Formula, Space group, System, Method, Remark, Result
Pt₅In, C2/m, -, ML-r2SCAN meta-GGA, -, phonon-limited resistivity at 300 K 18.2 μΩ cm
bismuth, R3̄m, isolated Mg solute atom, ML-r2SCAN+rVV10, -, heat of solution from its element 0.38 eV
film of Al(110) on Ca₃SiO(100), -, -, ML-r2SCAN+rVV10 with HSE06 band edges, this method failed a lab check, electron barrier 0.65 eV
NaSr₄Lu₂B₈O₁₈Cl₃, P4₂nm, -, ML-r2SCAN meta-GGA, -, electronic permittivity 2.81
PtTe/WSi₂N₄ monolayer junction, -, -, ML-r2SCAN+rVV10 with HSE06 band edges, this method failed a lab check, electron barrier 1.73 eV
HfSiS/MoSSe monolayer (S side down) junction, -, -, ML-r2SCAN+rVV10 with HSE06 band edges, this method failed a lab check, electron barrier 0.48 eV
TiAl(101)–BeO(112̄0) interface, -, -, ML-r2SCAN+rVV10, this method failed a lab check, work of separation 0.82 J/m²
LiPdMgSiS4, P-1, -, "ML-r2SCAN, averaged at 300 K, over all directions", -, mean hole mass 2.65 mₑ
InP/In0.9375Ga0.0625As0.5P0.5 on In0.25Al0.75As(001), -, -, ML-HSE06+SOC, this method failed a lab check, hole barrier from the first layer into the second -0.32 eV
non-crystalline SiO₂-Al₂O₃-MgO (molar ratio 90.2:3.6:6.2), -, -, ML-r2SCAN+rVV10, a learned potential made the glass, Young's modulus 72 GPa
Sc₂SiS, Cmcm, "neutral V(S) center, S-rich", ML-HSE06 hybrid DFT, -, formation energy 4.50 eV
non-crystalline Ta₃₉C₃₈H₂₃ (2.543 g/cm3), -, -, ML-r2SCAN meta-GGA, a learned potential made the glass, static dielectric constant 15.5